1. amorphous GeSiS (atomic ratio Ge:Si:S = 10:11:79): ML-r2SCAN+D3 (remark: a learned potential made the glass) formation energy -0.26 eV/atom
2. amorphous As53Sb11Te36: ML-r2SCAN+D3 (remark: a learned potential made the glass) formation energy 0.11 eV/atom
3. amorphous Si78Y11Sr8Al3 oxide: ML-r²SCAN (remark: a learned potential made the glass) formation energy -3.05 eV/atom
4. amorphous GeSbTe (atomic ratio Ge:Sb:Te = 23:36:41): ML-r2SCAN+D3 (remark: a learned potential made the glass) formation energy 0.05 eV/atom